Values estimated by a neural network.

| crystal | method | remark | mass density ρ_m [g/cm3] |
|---|---|---|---|
| amorphous Hf30La10O30N30 | ML-r2SCAN+rVV10 | a learned potential made the glass | 8.90 |
| amorphous Hf19Se81 | ML-r2SCAN+rVV10 | a learned potential made the glass | 5.75 |
| amorphous silver-zinc-silicon-tellurium (16 at.% Ag, 12 at.% Zn, 51 at.% Si and 21 at.% Te) | ML-r2SCAN+rVV10 | a learned potential made the glass | 5.03 |
| amorphous Ta/B-doped Y2O3 (10 cation % Ta and 8 cation % B) | ML-r2SCAN+rVV10 | a learned potential made the glass | 5.44 |
| amorphous hafnium-silicon-selenium (37 at.% Hf, 42 at.% Si and 21 at.% Se) | ML-r2SCAN+rVV10 | a learned potential made the glass | 8.40 |
| amorphous In-Sn-Zr-Ta-O (cation ratio In:Sn:Zr:Ta = 68:15:11:6) | ML-r2SCAN+rVV10 | a learned potential made the glass | 6.78 |
| amorphous Si88Ga12 oxide | ML-r2SCAN+rVV10 | a learned potential made the glass | 2.42 |
| amorphous tantalum-germanium-boron (18 at.% Ta, 42 at.% Ge and 40 at.% B) | ML-DFT (r2SCAN) | a learned potential made the glass | 7.97 |
| amorphous Hf-Y-Al-O (cation ratio Hf:Y:Al = 62:25:13) | ML-r2SCAN+rVV10 | a learned potential made the glass | 7.80 |
| amorphous Al32.9Sr10.1Ca7.6O14.3N35.1 | ML-r2SCAN+rVV10 | a learned potential made the glass | 3.40 |
| amorphous lanthanum-silicon-arsenic (38 at.% La, 43 at.% Si and 19 at.% As) | ML-r2SCAN+rVV10 | a learned potential made the glass | 5.51 |
| amorphous W-Nb-O (cation ratio W:Nb = 61:39) | ML-r2SCAN+rVV10 | a learned potential made the glass | 4.72 |